Surrogate-model predictions

Co2AlSi2(11-20) [P-3m1] deposited on HoHg(111) [Pm-3m] was studied in surrogate r²SCAN+rVV10, where its work of separation equals 2.6 J m-2.
Within surrogate r²SCAN+rVV10, Ti(0001) [P6_3/mmc] deposited on PrPt2(110) [Fd-3m] is found to have a work of separation of 4.2 J m-2.
NiSi2(111) [Fm-3m] deposited on SiC2N4(110) [Pn-3m] was studied in surrogate r²SCAN+rVV10 (remark: this method failed a lab check: work of separation), where its work of separation equals 0.6 J m-2.
YNiSb(110) [F-43m] deposited on Ca4As2O(001) [I4/mmm] was studied in surrogate r²SCAN+rVV10, where its work of separation equals 1 J m-2.
Within surrogate r²SCAN+rVV10, Mo(100) [Im-3m] deposited on Ga2AsP(001) [P-4m2] [zincblende (100)] (remark: this method failed a lab check: work of separation) is found to have a work of separation of 3 J m-2.
Ta2B(001) [I4/mcm] deposited on CaS(100) [Fm-3m] was studied in surrogate r²SCAN+rVV10 (remark: this method failed a lab check: work of separation), where its work of separation equals 1.2 J m-2.
DyH2(111) [Fm-3m] deposited on Zr2InN(0001) [P6_3/mmc] was studied in surrogate r²SCAN+rVV10, where its work of separation equals 2.3 J m-2.
Within surrogate r²SCAN+rVV10, P63/mmc RhTe(10-10) on Fd-3m Ge(111) (remark: this method failed a lab check: work of separation) is found to have a work of separation of 1.2 J m-2.
Within surrogate r²SCAN+rVV10, ZrO2(101) (tetragonal zirconia type) covered by Li(110) (remark: this method failed a lab check: a work of adhesion's change between two substrates) is found to have a work of separation of 1.3 J m-2.
Within surrogate r²SCAN+rVV10, ZnTe(110) [F-43m] deposited on NaMgF3(001) [Pnma] is found to have a work of separation of 0.3 J m-2.
Mo2N(001) [I4_1/amd] deposited on K(110) [Im-3m] was studied in surrogate r²SCAN+rVV10, where its work of separation equals 0.8 J m-2.
Within surrogate r²SCAN+rVV10, Rh(001) on B-ended MoB2(0001) (rhombohedral MoB2 structure) (remark: this method has passed no lab check, and failed one on pairs that react) is found to have a work of separation of 5.1 J m-2.
P4/nmm HfSiS(001) on P63/mmc Mg(0001) was studied in surrogate r²SCAN+rVV10, where its work of separation equals 0.6 J m-2.
TiAl(101) on Ta2C(0001) (anti-CdI2 structure) was studied in surrogate r²SCAN+rVV10 (remark: this method has passed no lab check, and failed one on pairs that react), where its work of separation equals 4.5 J m-2.
Within surrogate r²SCAN+rVV10, TbMg(110) [Pm-3m] deposited on TiW(100) [Fd-3m] [bcc (100)] is found to have a work of separation of 2.6 J m-2.
Fm-3m La(100) on Pm-3m ScAl3(100) was studied in surrogate r²SCAN+rVV10, where its work of separation equals 2.4 J m-2.